Estimates from a network trained on simulations for real and hypothetical materials:

ML-r²SCAN+rVV10 with HSE06 band edges gives Fm-3m NaF(100) on P-4m2 InGaP2(001) [zincblende (100)] a valence band offset ΔE<sub>v</sub> (positive if lower in InGaP<sub>2</sub>) of -5.11 eV.